Estimates, from a fitted model

# ML-estimated Debye temperature θ_D [kelvin]
Bi1 O1 Sm1 Te2 is 180
As1 Ni3 Zn1 is 300
Cd1 Sb2 Sn1 is 200
Sr0.9Ba0.1Ag2SiSe4 is 180
Ce2 P1 Ti1 is 230
Ge7 S8 is 270
Au2 Si1 is 190
Hf0.13Sm0.87 is 160